Neural-network predictions (not first-principles results).

ML-r2SCAN meta-GGA run on Sr2MgAlN3 (space group P212121, no. 19), (100)-oriented surface, from the bulk band edges finished: ionization potential = 2.65 eV
ML-r2SCAN+U run on AcCoSbO6 (space group C2), (110) surface, from the bulk band edges finished: ionization potential = 6.31 eV
ML-HSE06 hybrid DFT run on CuAuF5 (space group P-1, no. 2), (010)-oriented surface, from the bulk band edges finished: ionization potential = 9.41 eV
ML-HSE06 hybrid DFT run on K2SnP2S6 (space group P21/c, no. 14), (001)-oriented surface, from the bulk band edges finished: ionization potential = 5.51 eV
ML-HSE06 hybrid DFT run on sodium stannate (space group P212121, no. 19), (010)-oriented surface, from the bulk band edges finished: ionization potential = 6.25 eV
ML-r2SCAN meta-GGA run on Sr2TaN3 (space group Cmc21, no. 36), (010)-oriented surface, from the bulk band edges finished: ionization potential = 2.83 eV
ML-HSE06 hybrid DFT run on Ni2HfZrS6 (space group P-1, no. 2), (011)-oriented surface, from the bulk band edges finished: ionization potential = 6.42 eV
ML-HSE06 hybrid DFT run on VCrO4 (space group Cmcm), (112) surface, from the bulk band edges finished: ionization potential = 8.19 eV